Throughout this document, values are a machine-learned model's estimates of what the named functional would produce, not calculations or measurements. Some random noise has been added.

Q: What is the estimated HSE06 hybrid DFT binding energy (positive if they attract) (between neutral defects) for a pair made of a substitutional zinc impurity at the silicon site and an interstitial copper atom in zinc-blende SiGe (modeled as an ordered alloy)? A: about 1.60 eV.
Note on substitutional gallium sitting between the Hf (hcp) film and the Si(110) surface (remark: an idealized interface): interfacial segregation energy (energy at the preferred interface site, taking the semiconductor interior as zero) with estimated r2SCAN meta-GGA is -1.12 eV.
For the Zn-Cl pair (Zn_Ti–Clᵢ) in antiferrodistortive SrTiO₃, we find the estimated HSE06 hybrid DFT pairing energy (neutral pair from neutral constituents, positive = bound) to be 1.16 eV.
If you need the work of separation (relaxed separated slabs minus the joined interface, per unit area, with the impurity on its preferred side) for an interface holding 8.0 atoms of nitrogen per square nanometre between Cu(111) and orthorhombic perovskite-type LaScO3(100) (remark: not checked against measurements), estimated r2SCAN meta-GGA gives about 0.0 J m⁻².
System: a gold dopant on a germanium site complexed with a calcium dopant on a silicon site in zincblende Si0.5Ge0.5 (long-range-ordered alloy); functional: estimated HSE06 hybrid DFT; binding energy of the complex for neutral defects (isolated defects minus complex): 1.7 eV.
Within the estimated HSE06 hybrid DFT approximation, the binding energy of the complex for neutral defects (energy cost of separating the pair) for a hafnium interstitial complexed with a nickel interstitial in zincblende zinc(II) selenide takes the value 1.5 eV.
Applied to the Mo(110)/orthorhombic perovskite-type LaScO3(001) interface after the addition of 2.1 atoms of titanium per square nanometre (remark: this method failed a lab check: a work of adhesion's change between two substrates), estimated r2SCAN+rVV10 gives the relaxed separation work (lower of the values for leaving the impurity on the film or on the substrate) as 1.34 J m⁻².
For reference, the estimated HSE06 hybrid DFT E_bind (neutral pair from neutral constituents, positive means attraction) for a nearest-neighbor Sc_Si–Ag_i pair in 4H-silicon carbide is 3.4 eV.
Note that the estimated HSE06 hybrid DFT E_b for neutral pair from neutral constituents (positive means attraction) for substitutional Mn neighboring the H interstitial (Mn_Ge–H_i) in diamond-cubic germanium is about 2.33 eV.
System: the (Al_i + Mn_i) complex in α-Ge; functional: estimated HSE06 hybrid DFT; association energy for neutral defects (positive if bound): 1.4 eV.
Estimated HSE06 hybrid DFT puts the cluster binding energy (isolated neutral vacancy and dopants minus the neutral cluster) for a vacant site bordered by three In and one C in substitutional positions in diamond-cubic Ge (Fd-3m) at 3.1 eV.
Our estimated r2SCAN meta-GGA estimate of the interface segregation energy for a single nitrogen atom replacing Si at the boundary between Si(001) and a film of Nb3Pt (remark: an idealized interface) is -1.92 eV.
Going by estimated HSE06 hybrid DFT, the pair binding energy (neutral defects, isolated defects minus complex) for the Liᵢ–Alᵢ center in diamond (C) should be about 2.83 eV.
For the vacancy–Cr complex (Va$_{Sr}$–Cr$_{Ti}$) in tetragonal SrTiO$_{3}$, the binding energy (positive if they attract) (between neutral defects) expected from estimated HSE06 hybrid DFT is about 0.3 eV.
If you need the binding energy (positive if they attract) (between neutral defects) for the fluorine-nitrogen pair (F_{As}–N_{i}) in zinc blende AsGa, estimated HSE06 hybrid DFT gives 3.26 eV.
The value we adopt for the estimated r2SCAN+rVV10 relaxed interfacial work of separation of an interface holding 1.25 ML of chromium between Sn(100) and B-terminated aluminium diboride-type ScB2(11-21) (remark: this method has passed no lab check, and failed one on pairs that react) is 3.28 J m⁻².
Here the work of separation (relaxed, with the impurity staying on whichever surface gives the lower energy) for the Be(0001)/B-terminated aluminium diboride-type NbB2(0001) junction incorporating fluorine at an areal density of 6.9 nm^-2 (remark: this method has passed no lab check, and failed one on pairs that react) is given by estimated r2SCAN+rVV10 as 2.8 J m⁻².
